{"formula": "Zn3TaN4", "sg": "Pmn21", "xc": "ML-hybrid DFT (HSE06)", "predicted Eg [eV]": 0.00}
{"formula": "C10H8B2O2", "sg": "P21/c", "xc": "ML-hybrid DFT (HSE06)", "predicted Eg [eV]": 3.46}
{"formula": "CrTi5Fe6 intermetallic", "sg": "R-3m", "xc": "ML-hybrid DFT (HSE06)", "predicted Eg [eV]": 0.00}
{"formula": "Sr6Pb3I4Br8Cl4F2", "sg": "Fdd2", "xc": "ML-hybrid DFT (HSE06)", "predicted Eg [eV]": 4.10}